Estimated by a model fitted to DFT

NbBO4 (100) on a Ba4Ta2O9 (0001) substrate; ML-estimated r2SCAN+rVV10; ideal work of separation (W_sep): 0.6 J/m²
Im-3m Cr(100) on P6/mmm YSi2(11-20); ML-estimated r2SCAN+rVV10; ideal work of separation (W_sep): 2.4 J/m²
Li (110) on an IrGe (001) substrate; ML-estimated r2SCAN+rVV10; ideal work of separation (W_sep): 2.6 J/m²
Ce (111)/CaWO4 (112); ML-estimated r2SCAN+rVV10 (remark: this method failed a lab check: a work of adhesion's change between two substrates); separation work: 1.4 J/m²